Output of a DFT surrogate for materials that may not exist.

Formula  Space group  Theory  Remark  Estimated smallest direct gap including spin–orbit coupling (SOC) [eV]
monoclinic FrCaNbS4 (francium calcium niobium sulfide)  No. 11  ML-r2SCAN+rVV10  -  2.56
monoclinic Ba6TeO5  No. 12  ML-r2SCAN+rVV10  -  1.95
tetragonal TlPbO2Br  No. 82  ML-r2SCAN+rVV10  -  1.81
orthorhombic Ba3TiSi2O9  No. 36  ML-r2SCAN  -  3.85
monoclinic Pu12ThZr2O30 (plutonium thorium zirconium oxide)  No. 12  ML-HSE06  -  2.55
tetragonal Rb4Ca3F10 (rubidium calcium fluoride)  No. 139  ML-HSE06  -  8.31
Mg6Sn2As6OF32  R-3  ML-r2SCAN  -  4.86
rhombohedral Fr2CsGa3F12 (francium cesium gallium fluoride)  No. 166  ML-r2SCAN  -  6.34
rhombohedral SnGeTe2  No. 166  ML-HSE06  -  0.18
rhombohedral Tl2SrSe2 (thallium strontium selenide)  No. 166  ML-r2SCAN+rVV10  -  1.46
triclinic Ag3Cu3P2S8  No. 1  ML-GW (G₀W₀@r2SCAN)  -  2.10
rhombohedral FrLiBr2 (francium lithium bromide)  No. 166  ML-HSE06  -  5.01
orthorhombic Mg4BeSi10O25  No. 37  ML-r2SCAN  -  5.50
triclinic La4Bi2Se9 (lanthanum bismuth selenide)  No. 1  ML-r2SCAN  -  0.99
orthorhombic CsAgSm2F8 (cesium silver samarium fluoride)  No. 47  ML-HSE06  4f levels left out  5.27
orthorhombic RbPb2I3 (rubidium lead iodide)  No. 63  ML-r2SCAN+rVV10  -  1.30